Surrogate-model predictions

With estimated HSE06, we obtain for interstitial Mn directly beside the Mg-on-Ti substitution in antiferrodistortive SrTiO3 a binding energy with the Fermi level at mid-gap of 0.49 eV. Calculations on Al on Hf's site next to interstitial N in monoclinic HfO2 in P21/c with ML-HSE06 yield a charge-conserving binding energy for Al_Hf(-1) + N_i(+2) → Al_Hf–N_i(+1) of 1.98 eV. Calculations on the Lu_Ga-Mg_Ga pair in wurtzite GaN in P63mc with estimated HSE06 yield a binding energy (positive if they attract) (between neutral defects) of 0.09 eV. Calculations on a Mg_Si substitution next to Na at a Si site in β-Si3N4 with ML-predicted HSE06 yield a binding energy for Mg_Si(-2) + Na_Si(-2) → Mg_Si–Na_Si(-4) of -1.35 eV. With estimated HSE06, we obtain for the Cl_i defect with the Mg-on-Ga substitution as its nearest neighbour in beta-Ga2O3 a complex binding energy for total charge -2 of 0.15 eV. Calculations on the Mo_Ga substitutional defect as a nearest neighbour of the In_Ga substitutional defect in zinc-blende GaSb with estimated HSE06 yield a binding energy (positive if they attract) (In_Ga(0) + Mo_Ga(+1) → In_Ga–Mo_Ga(+1)) of 0.03 eV. Calculations on K at an Al site beside a B atom occupying an Al site in θ-Al2O3 with ML-HSE06 yield a charge-neutral pair binding energy of 1.27 eV. With ML-predicted HSE06, we obtain for a beryllium atom occupying a zirconium site paired with sulfur substituting for oxygen in monoclinic ZrO2 a binding energy (Fermi level at the host's own trapped hole's level) of 3.86 eV. With surrogate HSE06, we obtain for Ga on C's site next to In on C's site in diamond a binding energy (positive if they attract) (between neutral defects) of 3.54 eV. Calculations on the Ga_C-N_Si complex in 4H-SiC in P63mc with ML-estimated HSE06 yield an association energy for Ga_C(0) + N_Si(+1) → Ga_C–N_Si(+1) of 2.05 eV. Calculations on beryllium substituting for indium next to lithium in place of one indium atom in zinc-blende InP in F-43m with ML-HSE06 yield a binding energy (positive if they attract) (Be_In(-1) + Li_In(-1) → Be_In–Li_In(-2)) of -0.09 eV. Calculations on the Hf_Zn-Hf_Zn pair in wurtzite ZnO with estimated HSE06 yield a Fermi-level-dependent binding energy at the valence band's top of -1.64 eV.